Estimates, from a fitted model

Columns: ML-estimated formation energy [eV/atom]; ML-estimated temperature of fusion [K]; ML-estimated compression modulus [GPa]; ML-estimated Debye temperature [kelvin]
lithium hexafluorosilicate -3.43 730 42 470
Na2H2SO5 -1.72 733 32 390
Y4Fe23Pt6 -0.26 1637 140 310
Li3Ga3Bi2O9 -1.92 1238 78 360
CeRuO3 -2.51 1955 180 400
NaC3 0.16 1146 39 410
N2I3 0.41 356 11 110
Co11Mo2 (No. 166) -0.01 1602 220 470